Surrogate-model predictions

* Cmcm ScGe2(010) on a Pnnm Zr2Se(100) substrate: ML-predicted r2SCAN+rVV10 separation work 2.08 J m-2
* P-3m1 La2O3(0001) on a P63/mmc CaIn2P2(0001) substrate: ML-predicted r2SCAN+rVV10 separation work 0.88 J m-2
* Fddd TiGe2(111) on Pnma Ru2Si(100): ML-predicted r2SCAN+rVV10 separation work 3.85 J m-2
* P4/mmm NbIr(100) on a R-3m Ba2PCl(01-12) substrate: ML-predicted r2SCAN+rVV10 (remark: this method failed a lab check: work of separation) separation work 1.47 J m-2